{"compound": "largely disordered VMg on amorphous HfO2", "method": "ML-r2SCAN", "remark": "a learned potential made the glass", "ideal work of separation with unrelaxed surfaces [J/m2]": 2.76}